Predictions of a model fitted to DFT for known or invented materials.

With ML-DFT-r2SCAN, we obtain for Al2Co21B6 (space group Fm-3m) an ε_2 at 5 eV excluding the intraband (Drude) term of 7.36.